ML-r²SCAN+rVV10 predicts that Si22Te68Se10 glass (remark: a learned potential made the glass) has a formation energy of -0.01 eV atom⁻¹.
ML-r²SCAN+rVV10 predicts that (Ta2O5)0.338(ZrO2)0.561(P2O5)0.101 glass (remark: a learned potential made the glass) has a formation energy of -3.17 eV atom⁻¹.
ML-r²SCAN+rVV10 predicts that As7Sb22Se71 glass (remark: a learned potential made the glass) has a formation energy of -0.07 eV atom⁻¹.
ML-r²SCAN+rVV10 gives (SiO2)0.857(Al2O3)0.097(Ga2O3)0.046 glass (remark: a learned potential made the glass) a formation energy of -2.91 eV atom⁻¹.
ML-r²SCAN+rVV10 gives (SiO2)0.61(SrO)0.39 glass (remark: a learned potential made the glass) a formation energy of -3.16 eV atom⁻¹.
ML-DFT (r2SCAN) predicts that amorphous Co63Zr16Al14B7 (remark: a learned potential made the glass) has a formation energy of -0.12 eV atom⁻¹.
ML-DFT (r2SCAN) predicts that amorphous Fe88B9Ta3 (remark: a learned potential made the glass) has a formation energy of 0.10 eV atom⁻¹.
ML-r²SCAN+rVV10 predicts that (SiO2)0.54(La2O3)0.227(MgO)0.233 glass (remark: a learned potential made the glass) has a formation energy of -3.33 eV atom⁻¹.